Machine-learning estimates, not calculations

film of Ti$_{2}$GaN(0001) [P6$_{3}$/mmc] on Y$_{2}$C(0001) [R$\bar{3}$m]; ML-r2SCAN+rVV10; work of separation 2.98 J/m2
film of MoSi$_{2}$(001) [I4/mmm] on In(001) [I4/mmm]; ML-r2SCAN+rVV10; work of separation 1.65 J/m2
P-3m1 CaZn2P2(0001) on Fm-3m HgF2(111); ML-r2SCAN+rVV10; work of separation 1.36 J/m2
film of CaO(100) [Fm$\bar{3}$m] on ZnSb$_{2}$O$_{6}$(100) [P4$_{2}$/mnm]; ML-r2SCAN+rVV10; work of separation 0.72 J/m2
Cm InGa3N4(010) [wurtzite (11-20)] on Pnma CaSnO3(010); ML-r2SCAN+rVV10; work of separation 2.91 J/m2
film of CoAl$_{2}$O$_{4}$(100) [Fd$\bar{3}$m] on Na$_{3}$OCl(100) [Pm$\bar{3}$m]; ML-r2SCAN+rVV10; work of separation 1.99 J/m2
film of Ta(100) [Im$\bar{3}$m] on LaAlO$_{3}$(100) [Pm$\bar{3}$m]; ML-r2SCAN+rVV10 (remark: this method failed a lab check: work of separation); work of separation 2.08 J/m2
film of TiRu(111) [Pm$\bar{3}$m] on LuRh$_{2}$(111) [Fd$\bar{3}$m]; ML-r2SCAN+rVV10; work of separation 4.29 J/m2
film of BaAg$_{2}$(011) [Imma] on Mo(100) [Im$\bar{3}$m]; ML-r2SCAN+rVV10; work of separation 2.11 J/m2
film of Zr(0001) [P6$_{3}$/mmc] on TaO$_{2}$(110) [P4$_{2}$/mnm]; ML-r2SCAN+rVV10; work of separation 3.25 J/m2
film of TaB$_{2}$(10$\bar{1}$1) [P6/mmm] on TiTc(110) [Pm$\bar{3}$m]; ML-r2SCAN+rVV10; work of separation 4.76 J/m2
film of Si$_{2}$CN$_{4}$(100) [Aea2] on GaAsO$_{4}$(01$\bar{1}$2) [P3$_{1}$21]; ML-r2SCAN+rVV10; work of separation 2.41 J/m2
film of CaF$_{2}$(110) [Fm$\bar{3}$m] on YCrO$_{3}$(100) [Pnma]; ML-r2SCAN+rVV10; work of separation 1.35 J/m2
film of Sr$_{3}$SnO(100) [Pm$\bar{3}$m] on Ti$_{3}$Al(10$\bar{1}$0) [P6$_{3}$/mmc]; ML-r2SCAN+rVV10; work of separation 1.89 J/m2
film of Hf$_{5}$Al$_{3}$N(10$\bar{1}$0) [P6$_{3}$/mcm] on ZrMo$_{2}$(100) [Fd$\bar{3}$m]; ML-r2SCAN+rVV10; work of separation 3.95 J/m2
film of Hf$_{3}$Si$_{2}$(100) [P4/mbm] on AuSn(10$\bar{1}$1) [P6$_{3}$/mmc]; ML-r2SCAN+rVV10; work of separation 2.77 J/m2
film of FeCo(110) [Pm$\bar{3}$m] on P$_{2}$O$_{5}$(100) [Pnma]; ML-r2SCAN+rVV10 (remark: this method failed a lab check: work of separation); work of separation 0.55 J/m2
film of YI$_{3}$(0001) [R$\bar{3}$] on TeO$_{2}$(110) [P4$_{1}$2$_{1}$2]; ML-r2SCAN+rVV10; work of separation 0.19 J/m2
film of Sc$_{3}$InN(100) [Pm$\bar{3}$m] on MnPS$_{3}$(001) [C2/m]; ML-r2SCAN+rVV10 (remark: this method failed a lab check: work of separation); work of separation 2.17 J/m2
MnP-structured NiGe(210)/Ba(110) interface; ML-r2SCAN+rVV10 (remark: this method has passed no lab check, and failed one on pairs that react); work of separation 2.15 J/m2
Fm-3m VN(100) on I41/amd WB(001); ML-r2SCAN+rVV10; work of separation 2.65 J/m2
film of Ba$_{2}$Nb$_{5}$O$_{9}$(001) [P4/mmm] on Al(100) [Fm$\bar{3}$m]; ML-r2SCAN+rVV10; work of separation 1.25 J/m2
film of Re(10$\bar{1}$1) [P6$_{3}$/mmc] on CdS(10$\bar{1}$0) [P6$_{3}$mc]; ML-r2SCAN+rVV10 (remark: this method failed a lab check: work of separation); work of separation 2.22 J/m2
film of NiMnSb(110) [F$\bar{4}$3m] on AgLaOS(102) [P4/nmm]; ML-r2SCAN+rVV10 (remark: this method failed a lab check: work of separation); work of separation 1.51 J/m2
film of TaN(100) [Fm$\bar{3}$m] on GeAsSe(001) [Pnna]; ML-r2SCAN+rVV10 (remark: this method failed a lab check: work of separation); work of separation 1.06 J/m2
film of Li(111) [Im$\bar{3}$m] on Nb$_{3}$Te(111) [Pm$\bar{3}$n]; ML-r2SCAN+rVV10; work of separation 1.92 J/m2
film of ZrRh$_{3}$(110) [Pm$\bar{3}$m] on ZnSe(110) [F$\bar{4}$3m]; ML-r2SCAN+rVV10 (remark: this method failed a lab check: work of separation); work of separation 2.28 J/m2
R-3m RbSmSe2(10-14) on Fd-3m Ge(100); ML-r2SCAN+rVV10; work of separation 0.66 J/m2
film of Co$_{2}$Al$_{9}$(001) [P2$_{1}$/c] on CoO(100) [Fm$\bar{3}$m]; ML-r2SCAN+rVV10 (remark: this method failed a lab check: work of separation); work of separation 1.55 J/m2
film of HoMg(110) [Pm$\bar{3}$m] on BaF$_{2}$(111) [Fm$\bar{3}$m]; ML-r2SCAN+rVV10 (remark: this method failed a lab check: work of separation); work of separation 0.73 J/m2
film of MgPd(100) [Pm$\bar{3}$m] on TiGe$_{2}$(111) [Fddd]; ML-r2SCAN+rVV10; work of separation 2.81 J/m2
film of Bi$_{2}$TeO$_{5}$(100) [Aem2] on Cu$_{2}$WS$_{4}$(001) [I$\bar{4}$2m]; ML-r2SCAN+rVV10; work of separation 0.28 J/m2